formula & symmetry & case & method & remark & result \\
\hline
P63/mmc Ti(10-10) on P41212 SiO2(001) & - & - & ML-r2SCAN+rVV10 & this method failed a lab check & interfacial work of separation 3.3 J/m2 \\
niobium(110) deposited on lead(II) oxide (001) (litharge structure) & - & - & ML-r2SCAN+rVV10 with HSE06 band edges & - & φBn 0.5 eV \\
Cmcm ZrSi2(021) on P63/mmc MoS2(0001) & - & - & ML-r2SCAN+rVV10 with HSE06 band edges & this method failed a lab check & φBn 0.6 eV \\
trigonal BiZrNbO₆ & P3̄1c & T = 300 K & ML-r²SCAN & - & lattice thermal conductivity κ_pure of isotopically pure material 1.7 W/m-K \\
monoclinic Am₁₂TeSO₂₄ & Cm & - & ML-r²SCAN & without LO-TO splitting & highest Γ-point phonon frequency 715 cm^-1 \\
melt-quenched amorphous (Al₂O₃)₀.₅₁₂(MgO)₀.₄₂₅(Lu₂O₃)₀.₀₆₃ & - & - & ML-r2SCAN+rVV10 & a learned potential made the glass & per-atom formation energy -3.2 eV per atom \\
monoclinic Ba₈RhPd₂ & C2/m & - & ML-r2SCAN+rVV10 & - & predicted electronic band gap 0.0 eV \\
trigonal Rh₃La₂ & P3̄m1 & (101̄1) surface plane & ML-r²SCAN & - & γ_surf 1.1 J/m2 \\
crystalline IrPt gate on silica & - & - & ML-r²SCAN & a learned potential made the glass; this method failed a lab check & gate electrode EWF 5.3 eV \\
LiNiSbO4 & Imma & - & ML-r2SCAN+U & - & formation energy from the elements -1.8 eV per atom \\
monoclinic La₃Ni₃In₈ & C2/m & - & ML-r²SCAN & - & plasma frequency 2.7 eV \\
monoclinic HfTi₂NbN₄ & P2/m & (101) surface plane & ML-r²SCAN & - & WF 2.8 eV \\
triclinic Hf₅Co₂ & P1̄ & - & ML-r²SCAN & - & plasma frequency 1.8 eV \\
orthorhombic ErScAu & Pnma & - & ML-r²SCAN & - & formation energy from the elements -0.8 eV per atom \\
tetragonal Ga₂AlSb₃ & I4̄m2 & - & ML-r2SCAN+rVV10 & - & predicted electronic band gap 0.8 eV \\
tantalum monoboride on a gallium arsenide (001) substrate & - & - & ML-r²SCAN & - & interface energy E_int 2.0 J/m2 \\
monoclinic Sr₂SnSb₃ & Pm & (111̄) surface plane & ML-r2SCAN+rVV10 & - & γ_surf 0.5 J/m2 \\
Ga3AlP4 & P-43m & Mg on Ga's site & ML-r2SCAN with HSE06 band edges & further charges may be stable & transition level ε(0/-1) measured from the VBM 0.1 eV \\
cubic CsSbF₆ (cesium hexafluoroantimonate) & Fm3̄m & (110) surface plane & ML-r²SCAN & - & γ_surf 0.1 J/m2 \\
orthorhombic Co₈Si₃B₂ & Immm & (001) surface plane & ML-r²SCAN & - & WF 4.6 eV \\
amorphous As12Ga18Se70 & - & - & ML-r2SCAN+D3 & a learned potential made the glass & ΔE_form -0.2 eV per atom \\
ruthenium aluminide (110) deposited on thorium dioxide (110) (fluorite structure) & - & - & ML-r2SCAN+rVV10 with HSE06 band edges & - & φBn 2.9 eV \\
Pm-3n Nb3Ge(110) on P63/mmc Ru(10-10), fit 2 & - & - & ML-r2SCAN+rVV10 & this method failed a lab check & interfacial work of separation 5.7 J/m2 \\
Zr & P63/mmc & dilute Al solute & ML-r²SCAN & - & solution enthalpy referenced to the pure solute element -0.8 eV \\